film of orthorhombic IrSi(101) on fcc Cu(111), coincidence cell 2 / ML-r2SCAN+rVV10 (remark: this method failed a lab check) / work of separation (WoS) 3.26 J m-2
SrNbSbO6 [#163], missing Nb atom / ML-r2SCAN with HSE06 band edges (remark: further charges may be stable) / (0/-) defect level above the top of the valence band 2.39 eV
bct In, Rh at infinite dilution / ML-r²SCAN / enthalpy of dissolution of the solute from its elemental form -0.12 eV
CsBaBi8Pt4Au4 [#189] / ML-r2SCAN+rVV10 / predicted band gap Eg 0.00 eV